Crystal; Theory; n-type barrier height [eV]
Ga(010) on KCl(110) (rock salt structure); ML-r2SCAN+rVV10 with HSE06 band edges; 2.8
CaF2(110) with a Sn(100) overlayer; ML-r2SCAN+rVV10 with HSE06 band edges; 4.4
polar orthorhombic hafnia-type ZrO2(110) with a CuAu(101) overlayer; ML-r2SCAN+rVV10 with HSE06 band edges; 2.5
MgWO4(−111) with a Pt3Sn(111) overlayer; ML-r2SCAN+rVV10 with HSE06 band edges; 1.1
Ca-terminated CaZrO3(010) with a Pt(001) overlayer; ML-r2SCAN+rVV10 with HSE06 band edges; 2.5
LiYF4(101) with a Hf(0001) overlayer; ML-r2SCAN+rVV10 with HSE06 band edges; 3.2
Ni(001) on BaO-ended BaSnO3(001) (cubic perovskite structure); ML-r2SCAN+rVV10 with HSE06 band edges; -0.3
Ti-terminated CaTiO3(010) with a Ta(110) overlayer; ML-r2SCAN+rVV10 with HSE06 band edges; 0.3
Bi(0001) on ZrO2(110) (polar orthorhombic hafnia structure); ML-r2SCAN+rVV10 with HSE06 band edges; 2.6
SrO-terminated SrTiO3(001) with a Nb(110) overlayer; ML-r2SCAN+rVV10 with HSE06 band edges; 0.0
CaF2(110) with a Bi(0001) overlayer; ML-r2SCAN+rVV10 with HSE06 band edges; 5.0
NaTaO3(001) with a Pt(001) overlayer; ML-r2SCAN+rVV10 with HSE06 band edges; 1.0